Compound; Functional; Remark; Schottky barrier Φn [eV]
rutile-type RuO₂(100) on cubic MgTe₂(100); ML-r2SCAN+rVV10 with HSE06 band edges; this method failed a lab check; 1.46
P-62m Pd2Si(10-10) on I4/mmm SnF4(001); ML-r2SCAN+rVV10 with HSE06 band edges; this method failed a lab check; 0.08